* Ca0.65Ti0.19Mo0.1W0.06 glass: ML-DFT (r2SCAN) (remark: a learned potential made the glass) density 2.67 g/cm³
* face-centered cubic gold, dilute Cr impurity: ML-DFT (r2SCAN) heat of solution from its element -0.25 eV
* Sn4In3Mg2 [C2/m]: ML-DFT (r2SCAN) bulk modulus 43.3 GPa
* In0.1875Al0.25Ga0.5625As0.3125Sb0.6875/In0.1875Al0.6875Ga0.125As, pseudomorphic on InSb(001): ML-HSE06+SOC (remark: this method failed a lab check) hole barrier from the first layer into the second 0.33 eV
* amorphous Hf0.7Si0.3O2 on monolayer WS2: ML-r2SCAN with hybrid band edges (remark: a learned potential made the glass; this method failed a lab check) electron barrier 1.98 eV
* In0.6875Al0.25Ga0.0625As/In0.3125Al0.6875As0.625P0.375, pseudomorphic on InAs(110): ML-HSE06+SOC (remark: this method failed a lab check) electron barrier from the first layer into the second 0.50 eV
* Er2CTe [R-3m], (10-14) surface: ML-DFT (r2SCAN) work function 3.74 eV
* Hf3Pt4 [I4/mmm]: ML-DFT (r2SCAN) bulk modulus 198 GPa
* MoHg12Zn11O21 [Pm]: ML-hybrid DFT (HSE06) estimated band gap 0.70 eV
* TiAs3O9 [C2221]: ML-r2SCAN+U electron effective mass 1.91 electron masses
* MnRb2Se2 [Ibam]: ML-r2SCAN+rVV10 formation energy -1.28 eV per atom
* Sn4Sr [R-3m]: ML-r2SCAN+rVV10 shear modulus 22.0 GPa